{"compound": "Ag alloyed with F (T = 550 K)", "method": "ML-r2SCAN", "free energy of segregation to grain boundaries [eV]": -0.6}
{"compound": "amorphous Ba71Zr29 oxide", "method": "ML-r2SCAN", "remark": "a learned potential made the glass", "static dielectric constant": 17}
{"compound": "junction between In0.4375Ga0.5625As0.625P0.375 and AlAsP (6.25% P) grown on GaAs(110)", "method": "ML-HSE06 + SOC", "remark": "this method failed a lab check", "electron barrier from the first layer into the second [eV]": 0.2}
{"compound": "SrWON2", "space_group": "P1", "system": "N vacancy", "method": "ML-r2SCAN with HSE06 band edges", "remark": "further charges may be stable", "transition level above valence band (+1/0) [eV]": 1.4}
{"compound": "largely disordered Ag3Ti gate on a-ZrO2", "method": "ML-r2SCAN", "remark": "a learned potential made the glass; this method failed a lab check", "effective work function [eV]": 3.8}
{"compound": "a-Te0.42Ge0.29S0.29", "method": "ML-r2SCAN+D3", "remark": "a learned potential made the glass", "formation energy [eV/atom]": -0.1}
{"compound": "Pt3Sn(111) on Bi2O3(010) (bismite structure)", "method": "ML-r2SCAN+rVV10 with HSE06 band edges", "electron barrier [eV]": 1.6}
{"compound": "tetragonal CsH2PO4", "space_group": "I-42d, #122", "method": "ML-r2SCAN", "mean electron mass [m_e]": 0.5}
{"compound": "C12H11N5O", "space_group": "P21", "method": "ML-r2SCAN+rVV10", "hole mass [m_e]": 8}
{"compound": "cubic Ag2Ir3O8", "space_group": "Pa-3, #205", "method": "ML-r2SCAN", "bulk modulus [GPa]": 145}
{"compound": "β-AlGaO3/β-Al0.75Ga1.25O3 on β-Al1.5Ga0.5O3(010)", "method": "an ML model of a dielectric-dependent hybrid + SOC", "remark": "this method failed a lab check", "electron barrier from the first layer into the second [eV]": -0.3}
{"compound": "orthorhombic NaLi2Gd2GaO6", "space_group": "Pnma, #62", "method": "ML-r2SCAN", "remark": "without LO-TO splitting", "top optical phonon [cm-1]": 714}
{"compound": "tetragonal GdSiPN4(001)", "space_group": "I-4, #82", "method": "ML-r2SCAN", "ionization energy [eV]": 5.4}
{"compound": "bilayer CoC2O2S2", "method": "ML-r2SCAN+rVV10", "remark": "this method failed a lab check", "work of separation [J/m²]": 0.21}
{"compound": "YMn8O3F16", "space_group": "Pnma", "method": "ML-r2SCAN+U", "estimated band gap [eV]": 0.3}
{"compound": "tetragonal Sc2Ti4Al24Ru15", "space_group": "P4mm, #99", "method": "ML-r2SCAN", "plasma frequency [eV]": 2.2}